Estimated by a model fitted to DFT

With surrogate r2SCAN+rVV10, we obtain for cubic V3Sb(100) on TiSi2(010) [Cmcm] a work of separation of 4.21 J/m².
With surrogate r2SCAN+rVV10, we obtain for fcc Au(111) on rhombohedral MgTiO3(0001) (remark: this method failed a lab check: work of separation) a work of separation of 0.81 J/m².
With surrogate r2SCAN+rVV10, we obtain for I-42d ZnSiAs2(110) on R-3m NaLuS2(10-14) a work of separation of 0.53 J/m².
With surrogate r2SCAN+rVV10, we obtain for body-centered tetragonal In(101) on rutile IrO2(100) a work of separation of 2.24 J/m².
With surrogate r2SCAN+rVV10, we obtain for tetragonal FePt(100) on orthorhombic TaNi3(010) a work of separation of 4.61 J/m².
With surrogate r2SCAN+rVV10, we obtain for I4/m Nb5Te4(100) on P42/m PdS(110) (remark: this method failed a lab check: work of separation) a work of separation of 0.76 J/m².
Calculations on trigonal La2O3(0001) on tetragonal Bi2O2Te(101) with surrogate r2SCAN+rVV10 yield a work of separation of 0.46 J/m².
With surrogate r2SCAN+rVV10, we obtain for tetragonal NbAs(101) on cubic RbHgF3(100) (remark: this method failed a lab check: work of separation) a work of separation of 2.55 J/m².
Calculations on R-3m MoB2(10-14) on Pm-3m PrB6(111) with surrogate r2SCAN+rVV10 yield a work of separation of 2.31 J/m².
Calculations on Fm-3m CoSi2(111) on Pmn21 Ag3PS4(010) with surrogate r2SCAN+rVV10 (remark: this method failed a lab check: work of separation) yield a work of separation of 1.21 J/m².
With surrogate r2SCAN+rVV10, we obtain for orthorhombic Nb2C(100) on rhombohedral RbLuO2(0001) (remark: this method failed a lab check: work of separation) a work of separation of 0.27 J/m².
Calculations on tetragonal Ba3SiO5(001) on rhombohedral PrAlO3(01-12) with surrogate r2SCAN+rVV10 yield a work of separation of 2.08 J/m².
Calculations on hexagonal TiSe(10-10) on fcc Rh(100) with surrogate r2SCAN+rVV10 yield a work of separation of 3.39 J/m².
Calculations on orthorhombic Fe3C(010) on fcc Pt(110) with surrogate r2SCAN+rVV10 yield a work of separation of 5.23 J/m².
With surrogate r2SCAN+rVV10, we obtain for Pm-3m AuZn(110) on P4/mmm CoPt(001) a work of separation of 3.87 J/m².
Calculations on Fm-3m Ca(100) on I4/mcm Cr5B3(101) with surrogate r2SCAN+rVV10 yield a work of separation of 2.62 J/m².
With surrogate r2SCAN+rVV10, we obtain for F-43m YNiBi(100) on P42/mnm SnO2(110) a work of separation of 1.92 J/m².
With surrogate r2SCAN+rVV10, we obtain for the Ga(010)/BeAl2O4(100) interface (remark: this method failed a lab check: a work of adhesion's change between two substrates) a work of separation of 1.37 J/m².
With surrogate r2SCAN+rVV10, we obtain for Ce(001) on YPO4(100) (zircon structure) (remark: this method failed a lab check: a work of adhesion's change between two substrates) a work of separation of 1.19 J/m².
With surrogate r2SCAN+rVV10, we obtain for body-centered tetragonal In(110) on orthorhombic KAs(001) (remark: this method failed a lab check: work of separation) a work of separation of 0.47 J/m².
Calculations on rhombohedral LiRhO2(10-14) on orthorhombic BaPdS2(110) with surrogate r2SCAN+rVV10 yield a work of separation of 1.15 J/m².
With surrogate r2SCAN+rVV10, we obtain for monoclinic NbTe2(20-1) on hexagonal Sr(0001) a work of separation of 1.54 J/m².
With surrogate r2SCAN+rVV10, we obtain for P63/mmc VP(10-10) on Pm-3m ErMg(110) a work of separation of 2.69 J/m².
Calculations on hexagonal InGaO3(0001) on cubic SrZrO3(110) with surrogate r2SCAN+rVV10 yield a work of separation of 2 J/m².
With surrogate r2SCAN+rVV10, we obtain for hexagonal ScB2(10-11) on monoclinic ZrS3(001) (remark: this method failed a lab check: work of separation) a work of separation of 1.83 J/m².
Calculations on P63/mmc Ti2GaN(10-10) on Imm2 Cu2GeTe3(010) with surrogate r2SCAN+rVV10 yield a work of separation of 1.2 J/m².
Calculations on hexagonal NbAu2(10-11) on hexagonal BaNiO3(11-20) with surrogate r2SCAN+rVV10 (remark: this method failed a lab check: work of separation) yield a work of separation of 2.36 J/m².
Calculations on I-4 Ni3P(110) on Fm-3m TbAs(100) with surrogate r2SCAN+rVV10 yield a work of separation of 1.85 J/m².
Calculations on hexagonal Nd(0001) on orthorhombic Ca3GeO(110) with surrogate r2SCAN+rVV10 (remark: this method failed a lab check: work of separation) yield a work of separation of 1.5 J/m².
With surrogate r2SCAN+rVV10, we obtain for hexagonal Sr(10-10) on cubic BeSe(111)A (remark: this method failed a lab check: work of separation) a work of separation of 1.11 J/m².
With surrogate r2SCAN+rVV10, we obtain for C2/m CuAl(001) on Fm-3m CaS(100) (remark: this method failed a lab check: work of separation) a work of separation of 0.94 J/m².
With surrogate r2SCAN+rVV10, we obtain for cubic SrN2O6(100) on cubic Cu3TaSe4(100) a work of separation of 0.39 J/m².